Estimates, from a fitted model

Columns: ML-estimated band gap [eV]; ML-estimated bulk modulus [GPa]; ML-estimated Young's modulus [gigapascals]; ML-estimated θ_D [kelvins]
K2VAg0.7Li0.3S4: 1.78, 20.7, 23.7, 212
CaCo2P2O8: 3.85, 73, 93, 459
Zn₀.₉Cu₂SnCd₀.₁Se₃S: 1.17, 63, 66, 253
TaLa₂KO₆ (P2₁/c, no. 14): 4.56, 89, 119, 340
FeCl₃O₉: 3.00, 22.8, 33.5, 266
Al₂MnS₁₁SnB₄: 2.49, 35.4, 49.0, 305
Co₂Y₂Se₂O₃: 1.42, 83, 110, 292
BAsSe₄: 1.70, 17.7, 25.3, 174
Cs₀.₆K₀.₄Zn₂B₃O₇: 4.50, 48.8, 70, 371
Al₃Cd₄LuO₁₀: 3.62, 151, 137, 399
Co₂SrO₄: 1.36, 126, 145, 418
Na0.4K0.6AsSe2 (Cc): 1.86, 17.2, 23.2, 168
AuAgI₃: 1.16, 17.1, 18.7, 108
Al₂Se₂.₉₄S₀.₀₆ (Cc, no. 9): 3.15, 42.0, 54, 265
Ga₁₅Ru₅La₃O₃₇: 1.59, 165, 167, 464
RhHoBr₆: 1.97, 15.0, 23.0, 140
Ge₁.₈Sn₀.₂TeSe: 0.67, 36.4, 39.9, 196
AlGe₁₁.₉B₀.₁: 0.74, 69, 94, 327
BiAgAs₂S₆: 1.41, 32.7, 41.5, 205
SiSbSe3: 1.18, 33.3, 37.2, 201
GaN₀.₉₄As₀.₀₆: 2.70, 186, 264, 605
Eu₂Si₀.₉₈Ge₀.₀₂O₄: 2.54, 95, 120, 376
Zn₂Si: 0.90, 77, 125, 413
La2VCoSe6: 0.17, 72, 76, 234